Task: estimate the ML-r2SCAN+D4 result for rhombohedral Y2SCl2 (R-3m).
Answer: formation energy -2.4 eV per atom

Q: What does ML-r2SCAN+rVV10 give for monoclinic Zr24P8H (P2)?
A: The formation energy is -0.9 eV per atom.

Task: estimate the ML-r2SCAN+rVV10 result for hexagonal Sc2InTe (P6_3/mmc).
Answer: formation energy -0.9 eV per atom

Q: What does ML-GGA-PBEsol give for Rb2CuTaTe2S2 (C2/c)?
A: The formation energy is -0.9 eV per atom.

Q: What does ML-r²SCAN give for tetragonal Er2MgCu2 (P4/mbm)?
A: The formation energy is -0.2 eV per atom.

Q: What does ML-r²SCAN give for tetragonal Ni9Zn2Ge (P4/mmm)?
A: The formation energy is -0.1 eV per atom.

Task: estimate the ML-r2SCAN+rVV10 result for monoclinic KAgPu2Cl8 (P2/m).
Answer: formation energy -2.1 eV per atom

Task: estimate the ML-HSE result for CsCO3 (P21/c).
Answer: formation energy -1.5 eV per atom

Q: What does ML-r²SCAN give for monoclinic ZrBi2Ir8 (C2/m)?
A: The formation energy is -0.2 eV per atom.

Task: estimate the ML-r²SCAN result for tetragonal NbV2MoIr3W (P4/mmm).
Answer: formation energy -0.4 eV per atom

Q: What does ML-r²SCAN give for orthorhombic Hf3Zr2Mn (Cmmm)?
A: The formation energy is 0.0 eV per atom.

Task: estimate the ML-r²SCAN result for rhombohedral Sc3Nb3W2N6 (R3).
Answer: formation energy -1.4 eV per atom